A fitted model's guesses for known or invented materials

Formula & Symmetry & Case & Theory & Defect formation enthalpy ΔH$_{f}$ [eV] \\
\hline
MgSnSe & P4/mmm, tetragonal & neutral Se monovacancy (VSe), μ_Se at the Se-rich limit & ML-r2SCAN+rVV10 & 3.13 \\
Ca$_{3}$RuO$_{5}$ & P$\bar{1}$, triclinic & neutral O monovacancy (VO), μ_O at the O-rich limit & ML-r²SCAN & 4.17 \\
Sr$_{2}$GeO$_{4}$ & I4/mmm, tetragonal & neutral O monovacancy (VO), μ_O at the O-rich limit & ML-r²SCAN & 5.07 \\
Mg$_{3}$GaN$_{3}$ & P2/m, monoclinic & neutral Ga monovacancy (VGa), μ_Ga at the Ga-rich limit & ML-r²SCAN & 4.86 \\
BaP$_{2}$ & P2$_{1}$/c, monoclinic & neutral P monovacancy (VP), μ_P at the P-rich limit & ML-r²SCAN & 1.27 \\
CuMgMo$_{2}$N$_{3}$ & P2/m, monoclinic & neutral N monovacancy (VN), μ_N at the N-rich limit & ML-r²SCAN & 1.66 \\
Gd$_{3}$Mg$_{3}$Pd$_{2}$Au$_{7}$ & P4$_{3}$32, cubic & neutral Au monovacancy (VAu), μ_Au at the Au-rich limit & ML-r²SCAN & 1.31 \\
stannite Cu$_{2}$MgSnSe$_{4}$ & - & neutral Se monovacancy (VSe), μ_Se at the Se-rich limit & ML-r²SCAN & 2.05 \\